A fitted model's guesses for known or invented materials (not first-principles results).

With ML-r2SCAN+rVV10 with HSE06 band edges, we obtain for rhombohedral MoS2(0001) grown on MgTiO3(01-12), coincidence cell 2 a VBO (MoS2 − MgTiO3) of 1.89 eV.

Calculations on MgF2(100) grown on WSe2(0001) with ML-r2SCAN+rVV10 with HSE06 band edges yield a VBO (MgF2 − WSe2) of -6.22 eV.

Calculations on CoAsS(010) grown on AlInAs2(001) [zincblende (100)] with ML-r2SCAN+rVV10 with HSE06 band edges yield a VBO (CoAsS − AlInAs2) of -0.59 eV.

With ML-r2SCAN+rVV10 with HSE06 band edges, we obtain for InGaN2(110) [wurtzite (10-10)] grown on rhombohedral Al2O3(0001), coincidence cell 2 a VBO (InGaN2 − Al2O3) of 1.79 eV.